Neural-network predictions for possibly hypothetical materials (not simulated directly).

With ML-r²SCAN+D3, we obtain for a-S37Ga32Ge17Sb14 (remark: a learned potential made the glass) an energy of formation of -0.4 eV per atom.
Calculations on a-Te65Mg12S12In11 with ML-r²SCAN+D3 (remark: a learned potential made the glass) yield an energy of formation of -0.3 eV per atom.
Calculations on a-Al0.75Sc0.18Ta0.07OxNy (N/(N+O) = 0.24) with ML-DFT (r2SCAN) (remark: a learned potential made the glass) yield an energy of formation of -2.7 eV per atom.
Calculations on amorphous Si58Y23Al19 oxynitride with 38% N with ML-DFT (r2SCAN) (remark: a learned potential made the glass) yield an energy of formation of -2.4 eV per atom.
With ML-DFT (r2SCAN), we obtain for a-Y2O3-MgO-SiO2-SrO (32.5 mol% Y2O3, 14.6 mol% SiO2 and 11.9 mol% SrO, balance MgO) (remark: a learned potential made the glass) an energy of formation of -3.3 eV per atom.
Calculations on amorphous As24Sb12Ge12Te40Se12 with ML-r²SCAN+D3 (remark: a learned potential made the glass) yield an energy of formation of 0.0 eV per atom.
With ML-DFT (r2SCAN), we obtain for a-Te0.81La0.19OxNy (N/(N+O) = 0.07) (remark: a learned potential made the glass) an energy of formation of -1.8 eV per atom.
With ML-DFT (r2SCAN), we obtain for amorphous Y55Si45 oxide (remark: a learned potential made the glass) an energy of formation of -3.4 eV per atom.